Predictions of a model fitted to DFT for known or invented materials (not simulated directly)

HfO4V (space group #12), (010) slab, from the bulk band edges by ML-HSE06 => ionization potential (IP) 6.76 eV